formula; symmetry; system; method; result
Ac2Pu2Co2Te2O13; C2/c; (31-5) surface; ML-r2SCAN; E_surf 0.71 J m⁻²
MgPdPtAu; Pmmm; (010) surface; ML-RPBE; E_ads(C) from RPBE 2.98 eV